compound & symmetry & functional & result \\
\hline
CaSc₄Ga₆O₁₆ & I4₁/acd, #142 & ML-r2SCAN meta-GGA & electronic permittivity by r2SCAN 3.93 \\
CsRbMn2V2O8 & P63 & ML-HSE06, on the structure from r2SCAN+U & electronic permittivity 3.11 \\
CaCu2GeS4 & I-42m & ML-HSE06 hybrid DFT & electronic permittivity 5.85 \\
SrAgSF & P4/nmm, #129 & ML-r2SCAN meta-GGA & electronic permittivity by r2SCAN 4.69 \\
NiHfO3 & R-3 & ML-HSE06 hybrid DFT & electronic permittivity 4.29 \\
PbMg8Cd7O16 & P-1 & ML-r2SCAN meta-GGA & electronic permittivity 4.55 \\
Pa3Mn5P6C2N22 & C2/c & ML-HSE06, on the structure from B3LYP & electronic permittivity in HSE06 5.53 \\
Zr₁₈V₂O₄₁ & P1̄, #2 & ML-HSE06 hybrid DFT & electronic permittivity 4.63 \\
Ca₃GeO & Pm3̄m, #221 & ML-HSE06 hybrid DFT & electronic permittivity 13.4 \\
Sb₄Te₁₇Se₁₅O₃ & Pmc2₁, #26 & ML-r2SCAN meta-GGA & electronic permittivity by r2SCAN 12.0 \\
Ba₆Gd₂W₃O₁₈ & R3̄m, #166 & ML-HSE06 hybrid DFT & electronic permittivity 4.13 \\
GeZr₂O₆ & P2₁/c, #14 & ML-r2SCAN+U & electronic permittivity 4.40 \\